# Learned estimates of DFT results for possibly hypothetical materials (not simulated directly)

Compound	Method	Remark	VBO (β-Al1.5In0.25Ga0.25O3 − β-Al0.5In0.25Ga1.25O3) [eV]
β-Al1.5In0.25Ga0.25O3–β-Al0.5In0.25Ga1.25O3 heterointerface on a (001) β-Al1.25Ga0.75O3 substrate	an ML model of a dielectric-dependent hybrid + spin-orbit coupling	this method failed a lab check	-0.36